Rough figures, taken from calculations and perturbed at random.

[approximate PBE0] The trap level E_t − E_v (+/0) for the B–F complex (B_Si–F_O) in hafnon (hafnium silicate) is about 1.1 eV.
Evaluating the trap level E_t − E_v (+/0) for a S atom occupying an O lattice site (S_O) in α-quartz silica (#154) with approximate HSE gives about 1.88 eV.
In approximate r²SCAN, the trap level E_t − E_v (3+/0) associated with the W–vacancy complex (W_In–V_In) in bixbyite indium oxide (remark: the host may rearrange around W_In–v_In(+3)) is about 0.49 eV.
Note that the approximate r²SCAN trap level E_t − E_v (4+/3+) for the Al–N complex (Al_Hf–N_O) in monoclinic hafnium oxide (remark: Al_Hf–N_O(+4) has rearranged away from the named sites) is about 0.48 eV.
For N on O's site next to S on O's site in β-Ga2O3 (C2/m), the trap level E_t − E_v (+/−) expected from approximate PBE0 is about 2.96 eV.
The trap level E_t − E_v (2−/3−) obtained with approximate r²SCAN for the La–vacancy complex (La_Hf–V_O) in monoclinic hafnium oxide (#14) (remark: at or just beyond a band edge in HSE06) is 4.75 eV.
This section concerns the C–vacancy complex (C_As–V_As) in zinc-blende aluminum arsenide, whose trap level E_t − E_v (2+/0) in approximate r²SCAN is about 0.77 eV.
Based on approximate HSE, the trap level E_t − E_v (2−/3−) for a vacancy of Si next to interstitial O in beta-Si3N4 (P63/m) (remark: v_Si–O_i(-2) can rearrange into a lower defect; v_Si–O_i can rearrange into a lower defect) is estimated at 3.0 eV.
Q: What is the approximate HSE trap level E_t − E_v (2+/+) for the S–C complex (S_C–C_i) in 4H-silicon carbide (remark: S_C–C_i(+2) is lower with its parts further apart)? A: 0.68 eV.
Entry for the Mg–Zr complex (Mg_Al–Zr_Al) in α-alumina: approximate HSE trap level E_t − E_v (+/0) = about 0.5 eV.
The approximate HSE functional places the trap level E_t − E_v (5+/2+) for the N–H complex (N_O–H_i) in hexagonal lanthanum oxide (#164) (remark: N_O–H_i(+5) may not be converged; the host may rearrange around N_O–H_i(+2)) at about 1.31 eV.
Note on La on Hf's site next to N on O's site in HfSiO4 (I41/amd): trap level E_t − E_v (0/−) with approximate r²SCAN is 1.56 eV.
If approximate r²SCAN is used for the Na–O complex (Na_Ca–O_F) in α-calcium fluoride, the resulting trap level E_t − E_v (−/2−) is about 4.1 eV.
The entry for the Si–vacancy complex (Si_Ga–V_As) in CuAu-type InGaAs2 (an ordered alloy) records the approximate r²SCAN trap level E_t − E_v (2+/+) as about 0.0 eV.
